Approximate values from a learned model for real and hypothetical materials.

compound & symmetry & system & functional & remark & result \\
\hline
AsBeInMgTe2 & P63mc, no. 186 & - & ML-r²SCAN and r²SCAN+rVV10 & - & electronic permittivity 7.73 \\
In0.375Al0.625As0.5625P0.4375/InAs0.0625P0.9375 on MgS0.9375Se0.0625(110) & - & - & ML-HSE06+SOC & this method failed a lab check & hole barrier from the first layer into the second -0.22 eV \\
CaHI(001)/Ca4Al6O13(100) heterostructure & - & - & ML-r²SCAN+rVV10 with HSE06 band edges & - & valence offset (film less substrate) -0.05 eV \\
Au3CaLi2 & P63/mmc, no. 194 & - & ML-r2SCAN & - & phonon-limited resistivity at 300 K 16.2 μΩ cm \\
YN(100)/Sb2Te3(0001) & - & - & ML-r²SCAN+rVV10 & this method failed a lab check & work of separation 0.50 J/m² \\
SrCrO4 & Fm-3m & - & ML-HSE06 with spin-orbit coupling & - & predicted band gap 3.98 eV \\
BaF8Mg2Sr & I-4, no. 82 & - & ML-r2SCAN & - & formation energy -3.89 eV/atom \\
Cd3B7O13F & P-1 & at 300 K & ML-r2SCAN & - & isotopically pure lattice thermal conductivity 3.19 W/(m K) \\
Se4Sr2Zr & Pbam, no. 55 & - & ML-r²SCAN+rVV10 & - & predicted band gap 1.19 eV \\
Ti2Pd–Si(111) interface & - & - & ML-r²SCAN with HSE06 band edges & this method failed a lab check & electron barrier 0.31 eV \\
Al2Ge5O13 & C2/c, no. 15 & Al antisite on the Ge site (AlGe) & ML-r²SCAN with HSE06 band edges & further charges may be stable & transition level above valence band (+1/0) 0.34 eV \\
(101)-oriented C21H24O8S2 surface & P1, no. 1 & - & ML-r2SCAN & - & surface energy 0.06 J/m2 \\
Al4C3 & R-3m & Y on Al's site & ML-r²SCAN with HSE06 band edges & further charges may be stable & transition level above valence band (+1/0) 0.10 eV \\
amorphous Sn0.6Mg0.4O1.16N0.29 on 4H-SiC & - & - & ML-r²SCAN with hybrid band edges & a learned potential made the glass; this method failed a lab check & electron barrier -1.67 eV \\
Zr2Ga–diamond(111) interface & - & - & ML-r²SCAN with HSE06 band edges & this method failed a lab check & electron barrier 4.03 eV \\
Al3Ga4In6Zn2 & P4/nmm, no. 129 & - & ML-r2SCAN & - & plasma frequency 7.11 eV \\
Co2Si–Si(111) interface & - & - & ML-r2SCAN & - & interface energy 0.48 J/m² \\
(010)-oriented BiO5Rh2 surface & Pnma, no. 62 & - & ML-r2SCAN & - & surface energy 0.85 J/m2 \\
TiWZn6 & P4/mmm & - & ML-r2SCAN & - & bulk modulus 135 GPa \\
Ca14Ni8Sr4Zn3 & P42mc, no. 105 & - & ML-r²SCAN+rVV10 & - & formation energy -0.05 eV/atom \\
aluminum silicon titanium oxide glass (Al0.74Si0.14Ti0.12O1.63) & - & - & ML-r²SCAN+rVV10 & a learned potential made the glass & formation energy -3.19 eV/atom \\
KTaO3/La0.5Bi0.5Al0.25Lu0.75O3 on KTa0.25Sb0.75O3(001) & - & - & an ML model of a dielectric-dependent hybrid+SOC & this method failed a lab check & hole barrier from the first layer into the second -1.25 eV \\
(110)-oriented F6NaRb2Rh surface & Fm-3m, no. 225 & - & ML-r2SCAN & - & ionization energy 5.65 eV \\
a-Ta0.9Be0.1O1.71N0.43 deposited on monolayer MoS2 & - & - & ML-r²SCAN with hybrid band edges & a learned potential made the glass; this method failed a lab check & electron barrier 0.87 eV \\
CsLa2Al3Hf2O12 & I41/acd & - & ML-HSE06 & - & predicted band gap 5.63 eV \\
ZnSe–In0.4375Al0.375Ga0.1875As0.75Sb0.25 heterointerface, coherently strained to (001)-oriented GaSb & - & - & ML-HSE06+SOC & this method failed a lab check & electron barrier from the first layer into the second -0.04 eV \\
S-Te-Ge-Ga glass (30 at.% Te, 16 at.% Ge and 16 at.% Ga, balance S) & - & - & ML-r²SCAN+rVV10 & a learned potential made the glass & Young's modulus 25.7 GPa \\
(110)-oriented InPr2Si2 surface & P4/mbm, no. 127 & - & ML-r2SCAN & - & work function 3.31 eV \\
GaGeTe3 & P-31m & - & ML-r²SCAN and r²SCAN+rVV10 & - & electronic permittivity 14.1 \\
CeO2(111)/SrTiO3(100) heterostructure, coincidence cell 3 & - & - & ML-r²SCAN+rVV10 with HSE06 band edges & - & valence offset (film less substrate) -0.38 eV \\
BaGa & Pm-3m, no. 221 & neutral Ga monovacancy (VGa), Ga-rich & ML-r2SCAN & - & formation energy 0.59 eV \\
NbSnSr3 & Pm-3m, no. 221 & - & ML-r²SCAN+rVV10 & - & bulk modulus 33.0 GPa \\